Estimates for ideal, clean interfaces

Crystal	Theory	Remark	Work of separation (WoS) [J m-2]
Fm-3m SrCl2(111) on Pnma BaCu2Se2(101)	ML-r2SCAN+rVV10	-	0.36
Pm-3m TmTl(110) on P-3m1 Sm2O2S(01-11)	ML-r2SCAN+rVV10	this method failed a lab check: work of separation	1.62